## monoclinic As2TeS2 (#15)
ML-r2SCAN shifted to the HSE06 gap results
static refractive index n(0): 3.30

## P4/mmm FeNi(100) on P3121 Te(10-10)
ML-r2SCAN+rVV10 results
minimum distance across the interface d_min: 2.49 Å

## hexagonal Hf6PtBi2 (#189)
ML-r²SCAN results
reflectance dip wavelength: 433 nm

## monoclinic Na4IrS2Se (#10)
ML-r2SCAN+rVV10 results
absorption cross section per particle volume (C_abs/V) for a small sphere immersed in water, 700 to 1350 nm: 7.21 μm²/μm³